According to ML-HSE06 with spin–orbit coupling, In0.625Al0.375As0.625Sb0.375/CdSe on GaSb(001) (remark: this method failed a lab check) has an E_c(second layer) - E_c(first layer) of -0.39 eV.
According to ML-HSE06 with spin–orbit coupling, the Ge/In0.125Al0.3125Ga0.5625As interface on a (001) GaAs substrate (remark: this method failed a lab check) has an E_c(second layer) - E_c(first layer) of 0.14 eV.
At the ML-HSE06 with spin–orbit coupling level, the GaSb/In0.5Al0.5As0.25P0.75 interface on a (001) InAs substrate (remark: this method failed a lab check) shows an E_c(second layer) - E_c(first layer) of -0.12 eV.
At the ML-HSE06 with spin–orbit coupling level, the In0.3125Ga0.6875As0.75Sb0.25/GaAsSb (Sb fraction 0.9375) interface on a (001) AlSb substrate (remark: this method failed a lab check) shows an E_c(second layer) - E_c(first layer) of 0.58 eV.
According to ML-HSE06 with spin–orbit coupling, the In0.5Ga0.5As0.0625Sb0.9375/In0.125Al0.875As0.8125Sb0.1875 interface on a (001) InP0.75Sb0.25 substrate (remark: this method failed a lab check) has an E_c(second layer) - E_c(first layer) of 0.19 eV.
According to ML-HSE06 with spin–orbit coupling, the In0.0625Al0.5Ga0.4375Sb/In0.375Al0.625As0.4375P0.5625 interface on a (001) AlAs0.4375Sb0.5625 substrate (remark: this method failed a lab check) has an E_c(second layer) - E_c(first layer) of -0.33 eV.
At the ML-HSE06 with spin–orbit coupling level, the InGaAs (In fraction 0.1875)/GaAlAs (Ga fraction 0.1875) interface on a (001) GaAs0.75Sb0.25 substrate (remark: this method failed a lab check) shows an E_c(second layer) - E_c(first layer) of 0.50 eV.
According to ML-HSE06 with spin–orbit coupling, the ZnCdSe (Zn fraction 0.3125)/Zn0.1875Cd0.3125Mg0.5Se interface on a (001) InP substrate (remark: this method failed a lab check) has an E_c(second layer) - E_c(first layer) of 0.54 eV.
According to ML-HSE06 with spin–orbit coupling, the SiGe (Ge fraction 0.96875)/HgZnS (Hg fraction 0.4375) interface on a (001) Ge substrate (remark: this method failed a lab check) has an E_c(second layer) - E_c(first layer) of -0.56 eV.
At the ML-HSE06 with spin–orbit coupling level, the AlAs/In0.1875Al0.625Ga0.1875P interface on a (001) GaAs substrate (remark: this method failed a lab check) shows an E_c(second layer) - E_c(first layer) of -0.18 eV.
At the ML-HSE06 with spin–orbit coupling level, the In0.25Al0.1875Ga0.5625P/AlGaAs (Al fraction 0.375) interface on a (001) GaAs substrate (remark: this method failed a lab check) shows an E_c(second layer) - E_c(first layer) of 0.13 eV.
At the ML-HSE06 with spin–orbit coupling level, the InAsSb (Sb fraction 0.0625)/AlAsSb (Sb fraction 0.75) interface on a (110) In0.75Al0.25As substrate (remark: this method failed a lab check) shows an E_c(second layer) - E_c(first layer) of 1.08 eV.
According to ML-HSE06 with spin–orbit coupling, the AlAs/In0.3125Al0.6875As0.375P0.625 interface on a (001) Al0.125Ga0.875As substrate (remark: this method failed a lab check) has an E_c(second layer) - E_c(first layer) of -0.01 eV.
According to ML-HSE06 with spin–orbit coupling, In0.5Al0.4375Ga0.0625As0.875Sb0.125/In0.875Al0.125As0.75Sb0.25 on GaSb(001) (remark: this method failed a lab check) has an E_c(second layer) - E_c(first layer) of -0.31 eV.
According to ML-HSE06 with spin–orbit coupling, the In0.625Al0.1875Ga0.1875As/SiGe (Ge fraction 0.3125) interface on a (110) In0.2Ga0.8As substrate (remark: this method failed a lab check) has an E_c(second layer) - E_c(first layer) of -0.06 eV.
According to ML-HSE06 with spin–orbit coupling, the InAlAs (In fraction 0.75)/InAlP (In fraction 0.75) interface on a (110) GaSb substrate (remark: this method failed a lab check) has an E_c(second layer) - E_c(first layer) of 0.25 eV.